# Neural-network predictions for real and hypothetical materials

YSeF in P21/m, Mg on Y's site by ML-HSE06 hybrid DFT (remark: further charges may be stable) => E(0/+) - E_VBM 0.35 eV
SbGeP3 in P21/c, monoclinic, missing phosphorus atom (v_P) by ML-HSE06 hybrid DFT (remark: further charges may be stable) => E(0/+) - E_VBM 0.17 eV
Ca2BiO2(AsO4) in Cmc21, orthorhombic, molybdenum substituting for arsenic (Mo_As) by ML-r²SCAN with HSE06 band edges (remark: further charges may be stable) => E(0/+) - E_VBM 2.92 eV
Sr6CaHf(BO3)6 in R-3, rhombohedral, beryllium substituting for boron (Be_B) by ML-r²SCAN with HSE06 band edges (remark: further charges may be stable) => E(0/+) - E_VBM 1.03 eV
luzonite-type InGa3N4, yttrium substituting for gallium (Y_Ga) by ML-r²SCAN with HSE06 band edges (remark: further charges may be stable) => E(0/+) - E_VBM 0.01 eV
magnesium sulfate (MgSO4) in P4122, tetragonal, missing oxygen atom (v_O) by ML-DD-RSH-CAM (remark: further charges may be stable) => E(0/+) - E_VBM 3.81 eV
CaAuScS3 in Cmcm, orthorhombic, gold on the sulfur site (Au_S) by ML-DD-RSH-CAM (remark: further charges may be stable) => E(0/+) - E_VBM 1.31 eV
scheelite-type SrZnF4, sodium substituting for strontium (Na_Sr) by ML-HSE06 hybrid DFT (remark: further charges may be stable) => E(0/+) - E_VBM 0.33 eV
rhombohedral TbOF, nitrogen substituting for oxygen (N_O) by ML-HSE06 hybrid DFT (remark: further charges may be stable; 4f levels left out) => E(0/+) - E_VBM 2.04 eV
Sr2Ti4O9F2 in P-1, Ti vacancy by ML-r²SCAN with HSE06 band edges (remark: further charges may be stable) => E(0/+) - E_VBM 1.26 eV
Sr3SiO in Imma, orthorhombic, oxygen on the silicon site (O_Si) by ML-r²SCAN with HSE06 band edges (remark: further charges may be stable) => E(0/+) - E_VBM 0.30 eV
magnesium titanate (MgTiO3) in R-3, rhombohedral, niobium substituting for titanium (Nb_Ti) by ML-r²SCAN with HSE06 band edges (remark: further charges may be stable) => E(0/+) - E_VBM 4.38 eV
Sr2MgBN3 in P4/mmm, N vacancy by ML-DD-RSH-CAM (remark: further charges may be stable) => E(0/+) - E_VBM 2.21 eV
Ag2CdZn3Ga2S8 in P1, triclinic, lithium substituting for zinc (Li_Zn) by ML-HSE06 hybrid DFT (remark: further charges may be stable) => E(0/+) - E_VBM 0.07 eV
Cu2ZrSiSe4 in Pmn21, orthorhombic, cobalt substituting for zirconium (Co_Zr) by ML-HSE06 hybrid DFT (remark: further charges may be stable) => E(0/+) - E_VBM 0.01 eV
CsLaMnTe3 in Cmcm, orthorhombic, native manganese interstitial (Mn_i) by ML-HSE06 hybrid DFT (remark: further charges may be stable) => E(0/+) - E_VBM 1.85 eV